These calculated values have been blurred a little, so none is exact

With approximate r2SCAN, we obtain for K migration by the interstitial mechanism in BeO (P63mc) (wurtzite, charge +1) an energy barrier for diffusion (excluding formation) (within the (0 0 1) plane) of 1.13 eV.

Calculations on a complex of a C_O substitution and Ti replacing a Zr atom in monoclinic ZrO2 with approximate HSE06 (remark: the host may rearrange around C_O–Ti_Zr(+6); C_O–Ti_Zr(+6) may not be converged; C_O(+6) may not be converged) yield a fixed-charge binding energy (q = +6) of 0.76 eV.

With approximate HSE06, we obtain for substitutional O on the P sublattice in zinc-blende GaP a +1/0 level, VBM-referenced of 1.03 eV.

Calculations on Cl on the O site paired with a vacant Cu site in Cu2O (Pn-3m) with approximate HSE06 yield an energy lowering upon pairing, Cl_O(+1) + v_Cu(-1) → Cl_O–v_Cu(0) of 1.73 eV.

With approximate HSE06, we obtain for a nearest-neighbor pair of Zn on the In site and C on the P site in zinc-blende InP (remark: C_P–Zn_In(+3) has rearranged away from the named sites; C_P–Zn_In(+2) can rearrange into a lower defect; the host may rearrange around C_P–Zn_In(+2); at or just beyond a band edge in HSE06) an energy of the +3/+2 transition above the valence band top of 0.29 eV.

Calculations on the first-neighbour pair formed by a single F atom replacing O and one F atom in place of a host O atom in θ-Al2O3 with approximate HSE06 yield a complex binding energy, F_O(-1) + F_O(-1) → F_O–F_O(-2) of 0.67 eV.

With approximate r2SCAN, we obtain for Si_int in charge state 0 in SnO (P4/nmm) (tetragonal) (remark: In r2SCAN a form with the displaced host atom further from the guest, or the host further rearranged, lies up to 0.2 eV below the lowest compact form; In r2SCAN, at the lowest form, the triplet lies only +0.07 eV from the closed shell before it relaxes, and no path was calculated in it) a rate-limiting migration barrier (within the (0 0 1) plane) of 1.71 eV.

Calculations on As on Ga's site next to Be on Ga's site in zinc-blende GaAs (F-43m) with approximate HSE06 yield an energy of the +1/0 transition above the valence band top of 0.83 eV.

Calculations on Al on Ge's site next to B on Ge's site in germanium with approximate HSE06 yield a binding energy when E_F lies at mid-gap of -0.4 eV.

With approximate HSE06, we obtain for the Be_Si-Ga_Si pair in 4H-SiC an energy of the -1/-2 transition above the valence band top of 0.74 eV.

Calculations on a single Si vacancy immediately neighbouring one S atom in place of a host Si atom in silicon with approximate HSE06 (remark: at or just beyond a band edge in HSE06) yield a +2/+1 thermodynamic level (from VBM) of -0.26 eV.

With approximate HSE06, we obtain for the nearest-neighbour pair of a single Sr atom replacing Hf and an interstitial Cu atom in monoclinic HfO2 (P21/c) (remark: the host may rearrange around Sr_Hf–Cu_i(-3)) an energy of the -1/-3 transition above the valence band top of 5.68 eV.

Calculations on Ga at a Cd site next to substitutional P on the Te sublattice in zinc-blende CdTe with approximate HSE06 yield a charge-neutral pair binding energy of 2.02 eV.

With approximate HSE06, we obtain for the first-neighbour pair formed by substitutional N on the B site and a single C atom replacing B in h-BN an energy lowering upon pairing, C_B(+1) + N_B(0) → C_B–N_B(+1) of -0.57 eV.

With approximate HSE06, we obtain for a vacancy of O next to a vacancy of O in rhombohedral LaAlO3 a binding energy (positive if they attract) (v_O(+2) + v_O(+2) → v_O–v_O(+4)) of -0.05 eV.

With approximate HSE06, we obtain for a single As atom replacing C as a nearest neighbour of one Al atom in place of a host C atom in diamond a transition level above valence band (+1/0) of 1.39 eV.